The N_S defect in WS2 (space group P63/mmc) was studied in ML-DD-RSH-CAM (remark: further charges may be stable), where its transition level ε(0/-1) measured from the VBM equals 0.15 eV.

The V_Cu defect in CaCu2GeSe4 (space group P212121) was studied in ML-HSE06 (remark: further charges may be stable), where its transition level ε(0/-1) measured from the VBM equals 0.06 eV.

The Ni_Zn defect in ZnSiAsP (space group Cc) was studied in ML-r2SCAN with HSE06 band edges (remark: further charges may be stable), where its transition level ε(0/-1) measured from the VBM equals 0.98 eV.

Within ML-r2SCAN with HSE06 band edges, the Li_Be defect in Be4TeSe3 (space group P-43m) (remark: further charges may be stable) is found to have a transition level ε(0/-1) measured from the VBM of 0.47 eV.

The V_Ge defect in Ge3As4 (space group P63/m) was studied in ML-HSE06 (remark: further charges may be stable), where its transition level ε(0/-1) measured from the VBM equals 0.51 eV.

Within ML-r2SCAN with HSE06 band edges, the N_O defect in paralstonite BaCa(CO3)2 (remark: further charges may be stable) is found to have a transition level ε(0/-1) measured from the VBM of 2.80 eV.

The Eu_In defect in Al2In4O9 (space group R-3c) was studied in ML-HSE06 (remark: further charges may be stable), where its transition level ε(0/-1) measured from the VBM equals 3.45 eV.

Within ML-r2SCAN with HSE06 band edges, the O_i defect in SrSiO3 (space group C2/c) (remark: further charges may be stable) is found to have a transition level ε(0/-1) measured from the VBM of 2.89 eV.

Within ML-DD-RSH-CAM, the Na_Ba defect in BaSrCo2O6 (space group P-6m2) (remark: further charges may be stable) is found to have a transition level ε(0/-1) measured from the VBM of 1.39 eV.

The Li_Hg defect in CuHg2GaS4 (space group I-4) was studied in ML-HSE06 (remark: further charges may be stable), where its transition level ε(0/-1) measured from the VBM equals 0.03 eV.

Within ML-HSE06, the Ga_Ge defect in Y4GeO8 (space group C2/m) (remark: further charges may be stable) is found to have a transition level ε(0/-1) measured from the VBM of 0.78 eV.

Mg on Al's site in CuAlS2 (space group P-4m2) was studied in ML-DD-RSH-CAM (remark: further charges may be stable), where its transition level ε(0/-1) measured from the VBM equals 0.71 eV.